* Sr3MgSi2O8 (space group P-3): ML-DFT-HSE06 ion-clamped dielectric constant 3.0
* Hf(SeO3)2 (space group P21/c): ML-DFT-r2SCAN high-frequency dielectric constant ε∞ (r2SCAN) 3.4
* Tl₃CrF₆ (space group #216): ML-r2SCAN+U and HSE06 ion-clamped dielectric constant 3.1
* NaIn(IO₃)₄ (space group #14): ML-DFT-r2SCAN high-frequency dielectric constant ε∞ (r2SCAN) 3.8
* Ca2Mg(CO3)3 (space group C2): ML-r2SCAN and r2SCAN+rVV10 ion-clamped dielectric constant 2.7
* K₂SrF₄ (space group #15): ML-DFT-r2SCAN ion-clamped dielectric constant 2.0
* Al₄C₃ (space group #164): ML-DFT-r2SCAN ion-clamped dielectric constant 7.2
* CsPO₂V₂H₄ (space group #96): ML-DFT-HSE06 ion-clamped dielectric constant 4.6
* Hg₃SrCa₂Mo₂O₁₂ (space group #115): ML-DFT-HSE06 ion-clamped dielectric constant 4.6
* Zn2SnGeP4 (space group I-4): ML-HSEsol ion-clamped dielectric constant 10
* BaGeRuO₆ (space group #149): ML-DFT-HSE06 ion-clamped dielectric constant 4.6
* Te₂SnO₇ (space group #31): ML-DFT-r2SCAN ion-clamped dielectric constant 4.2
* Ba₂SrAgP₃ (space group #36): ML-DFT-HSE06 ion-clamped dielectric constant 9
* PbTiF₆ (space group #2): ML-DFT-r2SCAN high-frequency dielectric constant ε∞ (r2SCAN) 3.0
* TlEr₂Cu₃S₅ (space group #63): ML-DFT-r2SCAN ion-clamped dielectric constant 8.0
* CaAl2As2O7 (space group R-3c): ML-DFT-r2SCAN high-frequency dielectric constant ε∞ (r2SCAN) 3.0